These calculated values have been blurred a little, so none is exact

With approximate HSE06, we obtain for Si on Hf's site next to Zr on Hf's site in HfO2 in Pca21 a (+/0) thermodynamic transition level above the valence band edge of 1.11 eV.